Surrogate-model predictions

| Compound | Method | Remark | Work of separation W$_{sep}$ [J/m²] |
|---|---|---|---|
| Im-3m Nb(110) on I4/mmm Gd2BiO2(103) | ML-predicted r2SCAN+rVV10 | - | 2.62 |
| interface between Co(0001) and rock salt-structured HfN(001) | ML-predicted r2SCAN+rVV10 | this method has passed no lab check, and failed one on pairs that react | 3.33 |
| body-centered cubic V(110)/C49 ZrSi$_{2}$(001) | ML-predicted r2SCAN+rVV10 | - | 3.89 |
| cubic PdCu$_{3}$(110)/monoclinic CuAl(11$\bar{2}$) | ML-predicted r2SCAN+rVV10 | - | 3.52 |
| α-Th(110)/antifluorite K$_{2}$Te(110) | ML-predicted r2SCAN+rVV10 | this method failed a lab check: work of separation | 0.61 |
| orthorhombic Pd$_{3}$Te$_{2}$(010)/cubic SiGe(110) | ML-predicted r2SCAN+rVV10 | this method failed a lab check: work of separation | 1.76 |
| I-42d CuInS2(101) on P-3m1 La2O2Se(01-11) | ML-predicted r2SCAN+rVV10 | - | 0.57 |
| interface between W(110) and monoclinic tungsten trioxide-structured WO$_{3}$(010) | ML-predicted r2SCAN+rVV10 | this method failed a lab check: a work of adhesion's change between two substrates | 1.86 |
| Im-3m Ta(110) on I-42d CuInSe2(101) | ML-predicted r2SCAN+rVV10 | this method failed a lab check: work of separation | 2.67 |
| tetragonal Nb$_{4}$N$_{5}$(100)/NaCl-type TbAs(100) | ML-predicted r2SCAN+rVV10 | - | 1.52 |
| rhombohedral PdCoO$_{2}$(01$\bar{1}$2)/orthorhombic ZnCl$_{2}$(110) | ML-predicted r2SCAN+rVV10 | this method failed a lab check: work of separation | 0.67 |
| tetragonal BaSrTi$_{2}$O$_{6}$(110) [perovskite (100)]/monoclinic HfSe$_{3}$(001) | ML-predicted r2SCAN+rVV10 | - | 0.55 |
| cubic ScAl$_{3}$(100)/trigonal Sc$_{2}$C(0001) | ML-predicted r2SCAN+rVV10 | - | 3.02 |
| rock-salt ThGe(100)/tetragonal Cu$_{2}$CdSiTe$_{4}$(110) | ML-predicted r2SCAN+rVV10 | this method failed a lab check: work of separation | 1.16 |
| Pm-3m SrMg(110) on Cmcm NaAlF4(010) | ML-predicted r2SCAN+rVV10 | this method failed a lab check: work of separation | 0.32 |
| Pm-3m Cu3Au(110) on C2/m Sr2Ru3O10(10-1) | ML-predicted r2SCAN+rVV10 | - | 2.16 |
| sillenite-type Bi$_{12}$GeO$_{20}$(100)/tetragonal Ca$_{4}$Sb$_{2}$O(001) | ML-predicted r2SCAN+rVV10 | - | 1.08 |
| P63/mmc Hf3Al3C5(0001) on P63/mmc La(0001) | ML-predicted r2SCAN+rVV10 | - | 2.45 |
| NaCl-type ThP(100)/cubic VFeSb(100) | ML-predicted r2SCAN+rVV10 | this method failed a lab check: work of separation | 2.67 |
| ε-Cu$_{15}$Si$_{4}$(110)/body-centered cubic Mo(110) | ML-predicted r2SCAN+rVV10 | - | 4.09 |
| I4/mcm Ta2Si(112) on P63/mmc MoSe2(0001) | ML-predicted r2SCAN+rVV10 | this method failed a lab check: work of separation | 1.33 |
| cubic TiN(100)/rhombohedral B$_{6}$As(10$\bar{1}$1) | ML-predicted r2SCAN+rVV10 | this method failed a lab check: work of separation | 1.48 |
| P63/mcm Hf5Si3(10-10) on Im-3m W(110) | ML-predicted r2SCAN+rVV10 | - | 5.54 |
| TiO$_{2}$(100) [P4$_{2}$/mnm]/cubic CsHgF$_{3}$(100) | ML-predicted r2SCAN+rVV10 | - | 0.93 |
| Pm-3m CsAu(110) on Fm-3m Xe(110) | ML-predicted r2SCAN+rVV10 | - | 0.2 |
| matlockite-type BaHBr(001)/trigonal SrMg$_{2}$N$_{2}$(0001) | ML-predicted r2SCAN+rVV10 | - | 0.29 |
| hexagonal PtSn(10$\bar{1}$0)/orthorhombic Sr$_{2}$Sn(001) | ML-predicted r2SCAN+rVV10 | this method failed a lab check: work of separation | 1.56 |
| tetragonal Ta$_{2}$B(101)/tetragonal TiAl$_{3}$(001) | ML-predicted r2SCAN+rVV10 | - | 4.22 |
| stannite-type Cu$_{2}$CdGeTe$_{4}$(001)/tetragonal ZnSnAs$_{2}$(100) | ML-predicted r2SCAN+rVV10 | - | 1.24 |
| interface between TiN(001) and fluorite-structured CaF$_{2}$(111) | ML-predicted r2SCAN+rVV10 | this method failed a lab check: a work of adhesion's change between two substrates | 0.62 |
| orthorhombic Ti$_{9}$Se$_{2}$(100)/λ-LaBO$_{3}$(101) | ML-predicted r2SCAN+rVV10 | this method failed a lab check: work of separation | 1.34 |
| hexagonal Ru$_{2}$B$_{3}$(10$\bar{1}$0)/cubic Nb$_{3}$Pt(110) | ML-predicted r2SCAN+rVV10 | - | 5.24 |